ML-r²SCAN predicts that Rb3Li6SbAs2 (space group Cm, no. 8) (absolute temperature 300 K) has a CV/V of 1.45 MJ/(m³ K).
ML-r²SCAN+rVV10 shifted to the HSE06 gap gives SrY2Ge3S16 (space group Pmc21, no. 26) a direct contribution to the absorption coefficient at 589 nm of 0.0 per μm.
ML-r²SCAN shifted to the HSE06 gap predicts that Cs2K2Tl4ZnMo2O9 (space group P21, no. 4) has a maximum theoretical PV efficiency for a 0.5-micrometer-thick absorber (direct absorption only) of 12.0 %.
ML-HSE06 gives YScCO (space group P63mc, no. 186) an estimated direct gap Eg^dir of 1.49 eV.